Surrogate-model predictions for possibly hypothetical materials (not simulated directly).

crystal; space group; system; method; remark; result
hexagonal NbN (10-10)/GaAs (110) interface; -; -; ML-r²SCAN+rVV10 with HSE06 band edges; this method failed a lab check; electron Schottky barrier 0.66 eV
Mn2NpBr2Cl4; C2/m; -; ML-r²SCAN+rVV10; -; electron band mass 10.5 m0
BePo; P6_3mc; Li in an interstitial position (Li_i); an ML model of the study of a defect (r²SCAN, against HSE06's band edges); further charges may be stable; ΔHf of the defect at EF = E_VBM + Eg/2 in its most favorable growth limit 1.44 eV
melt-quenched amorphous tellurium boron oxide (B/(Te+B) = 0.24); -; -; ML-r²SCAN+rVV10; a learned potential made the glass; E_form -1.34 eV atom⁻¹
amorphous Zn65W24Ga11 oxide; -; -; ML-r2SCAN; a learned potential made the glass; static dielectric constant 12.6
Zn4SbNI2; I-4; -; ML-r2SCAN; -; effective hole mass 0.60 m0
Fe4SeS3Cl4; P2_1/m; Ga-on-S substitution (Ga_S); ML-r²SCAN with HSE06 band edges; further charges may be stable; (0/1-) charge transition level above the VBM 1.26 eV
junction between SiSn (Sn content 12.5%) and Si0.6875Ge0.25Sn0.0625 on a (110) Ge substrate; -; -; ML-HSE06 with spin–orbit coupling; this method failed a lab check; valence band offset (Si0.875Sn0.125 relative to Si0.6875Ge0.25Sn0.0625) -0.04 eV